Learned estimates of DFT results for real and hypothetical materials (not first-principles results).

With ML-r²SCAN, we obtain for Sr₂Ni₂Ag [Immm, No. 71] (remark: probably metallic, and in good metals electrons carry most of the heat) a κ_min of 0.53 W/(m K).

Calculations on YV5N6 [C2/m] with ML-r²SCAN (remark: probably metallic, and in good metals electrons carry most of the heat) yield a κ_min of 2.3 W/(m K).

Calculations on C₂₈H₁₆Ag₂F₈N₂O₁₀ [P1̄, No. 2] with ML-r2SCAN+rVV10 yield a κ_min of 0.8 W/(m K).

With ML-r²SCAN, we obtain for CoZn₂In [Cmmm, No. 65] (remark: probably metallic, and in good metals electrons carry most of the heat) a κ_min of 0.82 W/(m K).

Calculations on ScMn3Cu9Pd3Pt32 [P3m1] with ML-r2SCAN+rVV10 (remark: probably metallic, and in good metals electrons carry most of the heat) yield a κ_min of 0.80 W/(m K).

With ML-r²SCAN, we obtain for Hf₃Ni₂Sn [P4/mmm, No. 123] (remark: probably metallic, and in good metals electrons carry most of the heat) a κ_min of 0.64 W/(m K).

Calculations on Mg2IrAlO6 [R3] with ML-r²SCAN yield a κ_min of 1.9 W/(m K).

With ML-r²SCAN, we obtain for Ca2La2Fe [P4/mmm] (remark: probably metallic, and in good metals electrons carry most of the heat) a κ_min of 0.39 W/(m K).

With ML-r²SCAN, we obtain for ZnPd5Ag2 [I4/mmm] (remark: probably metallic, and in good metals electrons carry most of the heat) a κ_min of 0.74 W/(m K).

With ML-r²SCAN, we obtain for Yb₂Mg [P6₃/mmc, No. 194] (remark: probably metallic, and in good metals electrons carry most of the heat) a κ_min of 0.32 W/(m K).

With ML-r²SCAN, we obtain for Rb7Tl7TeO16 [Cc] a κ_min of 0.58 W/(m K).

With ML-r²SCAN, we obtain for HfCo₃Ga₂ [P3̄m1, No. 164] (remark: probably metallic, and in good metals electrons carry most of the heat) a κ_min of 1.1 W/(m K).